At the ML-r2SCAN level, LiGaSiS4 (I-4, no. 82) shows a static dielectric constant ε0 of 7.4. According to ML-r2SCAN, a neutral Ru vacancy in Er8Ru5Cu3 (Pm-3m) (Ru-rich) has an E_f of 0.78 eV. According to ML-r2SCAN+rVV10, Sn0.27Sb0.2Te0.28S0.25 glass (remark: a learned potential made the glass) has a Young's modulus of 24.6 GPa. According to ML-r2SCAN on a learned potential's paths, diffusion of interstitial As in La4SnAs2 (I-42d, no. 122) (path: the easiest) has a migration barrier of 0.84 eV. According to ML-HSE06+SOC, the indium arsenide/GaAs0.4375Sb0.5625 heterojunction on MgS(110) (remark: this method failed a lab check) has a conduction band discontinuity ΔEc (positive if higher in GaAs0.4375Sb0.5625) of 0.64 eV. According to ML-r2SCAN, amorphous Fe65B21Si14 (remark: a learned potential made the glass) has a per-atom formation energy of -0.05 eV per atom. According to ML-r2SCAN+rVV10, a (100) slab of GaTi2VO8 (Pmma, no. 51) has a surface energy σ of 0.86 J/m^2. At the ML-r2SCAN+rVV10 level, a neutral Sm vacancy (V_{Sm}) in Cs9SmTe6 (I4/m, no. 87) (Sm-rich limit) shows an E_f of 5.54 eV. According to ML-r2SCAN+rVV10, P213 RuSi(110) on Fm-3m PbS(110) (remark: this method failed a lab check) has an interfacial work of separation of 1.62 J/m^2. According to ML-r2SCAN and HSE06, FrZr3AlTeO10 (Fd-3m) has an ion-clamped dielectric constant of 4.40. According to ML-r2SCAN+rVV10 with HSE06 band edges, a nickel(111)/magnesium carbonate (10−14) (calcite type) stack has an electron injection barrier of 2.74 eV. At the ML-r2SCAN+D3 level, Ga0.43Si0.05Sb0.04Te0.09Se0.39 glass (remark: a learned potential made the glass) shows a ΔE_form of -0.47 eV per atom.